Estimated by a model fitted to DFT

Task: estimate the ML-r2SCAN+rVV10 result for a SrHg(110) (Pm-3m)/YP(100) (Fm-3m) junction.
Answer: work of separation 1.06 J/m²

Task: estimate the ML-r2SCAN+rVV10 result for Ag(001) on Si-ended Mo5Si3(110) (W5Si3 structure) (remark: this method has passed no lab check, and failed one on pairs that react).
Answer: work of separation 2.01 J/m²

Task: estimate the ML-r2SCAN+rVV10 result for a HfH2(101) (I4/mmm)/LaCd(100) (Pm-3m) junction.
Answer: work of separation 1.69 J/m²

Q: What does ML-r2SCAN+rVV10 give for a CuS2(110) (Pa-3)/Al2O3(01-12) (R-3c) junction (remark: this method failed a lab check: work of separation)?
A: The work of separation is 0.56 J/m².

Task: estimate the ML-r2SCAN+rVV10 result for P4132 Nb3Al2C(110) on P63/mcm Zr5Ge3(10-10).
Answer: work of separation 3.73 J/m²

Q: What does ML-r2SCAN+rVV10 give for a CdP2(100) (Pna21)/CaHCl(001) (P4/nmm) junction?
A: The work of separation is 0.3 J/m².

Task: estimate the ML-r2SCAN+rVV10 result for a ZnSnP2(110) (I-42d)/CaSe(100) (Fm-3m) junction.
Answer: work of separation 0.41 J/m²

Task: estimate the ML-r2SCAN+rVV10 result for a Ta6S(10-1) (C2/c)/RuO2(100) (P42/mnm) junction.
Answer: work of separation 4.91 J/m²

Task: estimate the ML-r2SCAN+rVV10 result for a Mo3Al2C(100) (P4132)/InSe(0001) (R3m) junction (remark: this method failed a lab check: work of separation).
Answer: work of separation 1.04 J/m²

Q: What does ML-r2SCAN+rVV10 give for a CuS2(110) (Pa-3)/CuGaSe2(110) (I-42d) junction (remark: this method failed a lab check: work of separation)?
A: The work of separation is 0.73 J/m².

Task: estimate the ML-r2SCAN+rVV10 result for a ScSb(100) (Fm-3m)/Os(0001) (P63/mmc) junction.
Answer: work of separation 2.74 J/m²

Task: estimate the ML-r2SCAN+rVV10 result for a WN(0001) (P-6m2)/ZrTe(10-11) (P-6m2) junction.
Answer: work of separation 4.06 J/m²